We used a machine-learned model to estimate what the named method would give for every value below; these are not calculations or measurements. Some random noise has been added.

Within the surrogate r2SCAN approximation, the segregation energy (minimum dopant energy over interface sites minus its energy within the semiconductor) for Fe at an interstitial site at the interface of Li (bcc) on SiGe(110) (remark: an idealized interface) takes the value -1.2 eV.
For substitutional Al on the Ga site and the Nb-on-Ga substitution side by side in GaAs, the surrogate HSE06 neutral-pair binding energy is about 0.5 eV.
The segregation energy (energy change on moving the dopant from inside the semiconductor to its most stable interface site) that surrogate r2SCAN assigns to substitutional As on the Si site at the interface between amorphous CaO and Si(001) (remark: an idealized interface; a learned potential made the glass) is -0.3 eV.
Q: What is the surrogate HSE06 binding energy (neutral pair relative to its separate neutral parts, positive if bound) for a complex of an extra Hf atom between lattice sites and Na on the Hf sublattice at nearest-neighbour separation in HfZrO4? A: about 9.9 eV.
With surrogate HSE06, the interstitial trapping energy for the defect in Si made by adding one Pd atom in an interstitial position to a cluster of four Ga substituted next to a vacancy (remark: all defects neutral) is 2.43 eV.
For the nearest-neighbour configuration of the Cd-on-Si substitution and Ta on the Si sublattice in β-Si3N4, we find the surrogate HSE06 neutral binding energy (referenced to the two isolated neutral defects, positive if pairing is favoured) to be 4.6 eV.
With the surrogate r2SCAN functional, the minimum segregation energy (interface minus semiconductor interior, at the most favourable site) for In at a site normally held by Si at the Si(111) face beneath a layer of ZrAs (remark: an idealized interface) works out to -1.53 eV.
In the surrogate r2SCAN+rVV10 description of Tl(0001) deposited over an amount of F equivalent to 1.30 ML on rutile-type MgF2(101) (remark: this method failed a lab check: a work of adhesion's change between two substrates), the separation energy per unit area (after relaxation, impurity kept on the side that minimizes the energy) is 0.7 J/m2.
The surrogate r2SCAN segregation energy (final minus initial energy as the dopant leaves the semiconductor interior for the best interface site) for an interface between Ni3Ge and Ge(111) containing As occupying one Ge site (remark: an idealized interface) is -1.4 eV.
[surrogate HSE06] The incremental interstitial binding energy for H at an interstitial site attached to a monovacancy with two Si substituted in its first shell in Ge (Fd-3m) (remark: all defects neutral) is 1.9 eV.
For one Li atom in an interstitial position added to a vacancy decorated with one Bi on adjacent substitutional sites in Ge (Fd-3m), surrogate HSE06 gives the interstitial trapping energy (energy before capture minus energy after, neutral charge states throughout) as about 1.7 eV.
The surrogate r2SCAN relaxed film-substrate work of separation for the Ag(001)/CoSi2(111) (fluorite structure) interface after the addition of 2.0 atoms of O per square nanometre (remark: not checked against measurements) is 1.40 J/m2.
The value we adopt for the surrogate HSE06 binding energy (neutral pair relative to its separate neutral parts, positive if bound) of the 1NN complex of an extra Ru atom between lattice sites with substitutional Br on the Si site in SiGe, ordered as zinc blende (the real alloy is random) is about 1.49 eV.
Based on surrogate HSE06, the binding energy (energy released when two neutral defects form a neutral pair) for the Br-on-Si substitution and substitutional Na on the Si site in adjacent positions in the Si (Fd-3m) lattice is estimated at 3.54 eV.
Surrogate r2SCAN+rVV10 relaxed separation work for Mo-ended CuAl2-type Mo2B(001) coated with Sn(100), with S impurities at 2.2e14 cm⁻² at the boundary (remark: this method has passed no lab check, and failed one on pairs that react): 2.3 J/m2.
Question: For a pair of adjacent defects in Sc2O3 comprising substitutional Y on the Sc site and one Cu atom in place of a host Sc atom, what is the neutral binding energy (referenced to the two isolated neutral defects, positive if pairing is favoured) in surrogate HSE06? Answer: about 0.15 eV.
Surrogate r2SCAN | an overlayer of Sr(001) on Ti-ended TiB2(0001) (aluminium diboride structure) with H at a dose of 9.9e14 cm^-2 at the buried interface (remark: not checked against measurements) | relaxed work of separation (cost per unit area of detaching the film, with the impurity on the more favourable face) | 1.12 J/m²
Result for a complex of Ni on the Ge sublattice and Pt occupying one Ge site at nearest-neighbour separation in SiGe, surrogate HSE06 level, pair binding energy (neutral charge states, negative if unbound): about 0.4 eV.
